# Surrogate-model predictions for real and hypothetical materials (not first-principles results)

ZnO(11-20)/TiC(100) interface by ML-r²SCAN+rVV10 (remark: this method failed a lab check) -> interfacial work of separation 1.90 J m⁻²
XeF₂(101)/MgSe(100) interface by ML-r²SCAN+rVV10 (remark: this method failed a lab check) -> interfacial work of separation 1.10 J m⁻²
Na(110)/BeO₂H₂(001) interface by ML-r²SCAN+rVV10 (remark: this method failed a lab check) -> interfacial work of separation 0.36 J m⁻²
PtF₄(010)/WS₂(0001) interface by ML-r²SCAN+rVV10 (remark: this method failed a lab check) -> interfacial work of separation 0.44 J m⁻²
NaHF₂(01-12)/Be₂C(111) interface by ML-r²SCAN+rVV10 (remark: this method failed a lab check) -> interfacial work of separation 0.51 J m⁻²
OsAl₂(001)/BaAgP(0001) interface by ML-r²SCAN+rVV10 (remark: this method failed a lab check) -> interfacial work of separation 0.75 J m⁻²
RuO₂(100)/Au(111) interface by ML-r²SCAN+rVV10 (remark: this method failed a lab check) -> interfacial work of separation 1.01 J m⁻²
RbErO₂(0001)/GaAs(110) interface by ML-r²SCAN+rVV10 (remark: this method failed a lab check) -> interfacial work of separation 0.28 J m⁻²
LiF(100)/cubic GeTe(100) interface by ML-r²SCAN+rVV10 (remark: this method failed a lab check) -> interfacial work of separation 0.25 J m⁻²
Sc₂O₃(110)/LaPd₃(110) interface by ML-r²SCAN+rVV10 (remark: this method failed a lab check) -> interfacial work of separation 1.85 J m⁻²
Ti₂C(111)/NdPt₂(110) interface by ML-r²SCAN+rVV10 (remark: this method failed a lab check) -> interfacial work of separation 4.34 J m⁻²
P63/mmc Zn(0001) on Pnma BaCu2S2(001) by ML-r²SCAN+rVV10 (remark: this method failed a lab check) -> interfacial work of separation 1.28 J m⁻²
GaS(0001)/TaN(11-20) [P-62m] interface by ML-r²SCAN+rVV10 (remark: this method failed a lab check) -> interfacial work of separation 0.32 J m⁻²
Sc₂C(0001)/Si₂N₂O(110) interface by ML-r²SCAN+rVV10 (remark: this method failed a lab check) -> interfacial work of separation 2.94 J m⁻²
TiC(100)/AgAlS₂(101) interface, coincidence cell 2 by ML-r²SCAN+rVV10 (remark: this method failed a lab check) -> interfacial work of separation 0.95 J m⁻²
Ag(110)/PbSe(110) interface by ML-r²SCAN+rVV10 (remark: this method failed a lab check) -> interfacial work of separation 1.07 J m⁻²